These calculated values have been blurred a little, so none is exact.

In the approximate r²SCAN description of interfacial As-site Bi in the Al$_{0.25}$Ga$_{0.75}$As/GaAs(001) heterostructure (2D concentration of 1.56×10¹⁴ atoms per cm²), the partition energy (inside Al0.25Ga0.75As less inside GaAs) is 0.18 eV.
Evaluating the transition level above valence band (+2/+1) for a substitutional bismuth atom paired with a substitutional phosphorus atom in diamond cubic elemental silicon with approximate r²SCAN gives 0.61 eV.
In approximate r2SCAN with HSE06 band edges, the electron barrier associated with ScCo on diamond(110) (remark: this method failed its lab check) is 4.3 eV.
Entry for a WSe$_2$/PbBi$_2$Te$_4$ heterobilayer (remark: this method failed a lab check: barrier for holes): approximate r2SCAN+rVV10 with HSE06 band edges hole barrier from the lower sheet into the upper = -0.52 eV.
The migration barrier (in all three dimensions) that approximate HSE assigns to interstitial indium diffusion in garnet Y$_3$Al$_5$O$_{12}$ (triply positive) is 1.41 eV.
For the valence offset (film less substrate) for Amm2 La4O4Se3(010) on I4/mmm Rb2CaH4(001), the approximate r2SCAN+rVV10 with HSE06 band edges value is 1.1 eV.
Question: For the single-layer HfSe$_2$/Cu(100) interface, what is the unrelaxed work of separation in approximate r2SCAN+rVV10? Answer: 1.4 J/m².
Turning to silicon substituting for indium paired with tin substituting for indium in zinc blende indium monophosphide, the approximate HSE binding energy (positive if they attract) (between neutral defects) amounts to about -1.0 eV.
The approximate dielectric-dependent hybrid + spin-orbit coupling value of the electron barrier from the first layer into the second for β-Al$_{1.5}$In$_{0.25}$Ga$_{0.25}$O$_3$/β-Ga$_{0.5}$Al$_{1.5}$O$_3$ on β-Al$_{1.5}$Ga$_{0.5}$O$_3$($\bar{2}$01) is about 0.0 eV.
With exchange and correlation described by approximate HSE, the top of the highest hop in which the guest moves for vacancy-assisted diffusion of substitutional fluorine on oxygen sites in rhombohedral lithium metatantalate (triply positive) (remark: The guest and the vacancy have formal charges of one sign, so they may repel, and be kept together only by the definition) is about 0.6 eV.
In the approximate r²SCAN description of nitrogen in an interstitial position paired with nitrogen in an interstitial position in 4H-carborundum, the transition level above valence band (0/-2) is 2.03 eV.
System: a LaOBr/WTeS heterobilayer (remark: this method failed a lab check: barrier for holes); functional: approximate r2SCAN+rVV10 with HSE06 band edges; hole barrier from the lower sheet into the upper: about 1.4 eV.
For the In$_{0.5}$Al$_{0.5}$P/In$_{0.5}$Ga$_{0.5}$P(001) interface, we find the approximate r²SCAN valence band offset (In0.5Al0.5P less In0.5Ga0.5P) to be -0.28 eV.
Result for sample 4 of the contact of amorphous Ti$_{0.50}$(Si,Ge)0.50 on Si$_{0.5}$Ge$_{0.5}$ with Ge replaced by Se at plane 5, site 3 (1 Ge and 3 Si neighbours), approximate HSE06 + spin-orbit coupling level, shift of the electron barrier: -0.56 eV.
In the approximate r2SCAN (VASP, unrelaxed) description of substitutional Se on Ge site 3 (4 Ti and 3 Si neighbors) in the amorphous Ti$_{0.50}$(Si,Ge)0.50 contact film on Si$_{0.5}$Ge$_{0.5}$ (wide sample 3), the segregation energy from the bulk is -1.7 eV.
Q: What is the approximate r²SCAN transition level above valence band (0/-1) for Al on C's site next to Be on C's site in C (Fd-3m)? A: 1.81 eV.
